Surrogate-model predictions

zinc-blende CdTe, first-neighbour pair formed by a single C atom replacing Cd and the Te monovacancy / ML-HSE06 / energy lowering upon pairing, C_Cd(0) + v_Te(0) → C_Cd–v_Te(0) 0.86 eV
bixbyite In2O3 in Ia-3, C_O-S_O complex / ML-estimated HSE06 / binding energy (positive if they attract) (Fermi level at the conduction band's bottom) 0.86 eV
zinc-blende InP, nearest-neighbour pair of a single F interstitial and Mg at a site normally held by In / ML-predicted HSE06 / pair binding energy at total charge 0 0.81 eV
crystalline InGaZnO4, with Ga and Zn ordered in rows, nearest-neighbour pair of the Mg_In substitutional defect and a single Si atom replacing In / ML-predicted HSE06 / complex binding energy, Mg_In(-1) + Si_In(+1) → Mg_In–Si_In(0) 0.43 eV
diamond cubic Si in Fd-3m, lithium at a silicon site next to nitrogen replacing a silicon atom / ML-predicted HSE06 / energy lowering upon pairing, Li_Si(-1) + N_Si(0) → Li_Si–N_Si(-1) 1.93 eV
germanium, Te replacing a Ge atom beside a N atom occupying a Ge site / ML-predicted HSE06 / neutral binding energy 2.14 eV
4H-SiC, Fe_i-Mn_i pair / ML-HSE06 / binding energy of the pair in charge state +2 0.32 eV
hafnon, HfSiO4, Ag_Hf-H_i complex / estimated HSE06 / binding energy when E_F lies at the conduction band's bottom -0.76 eV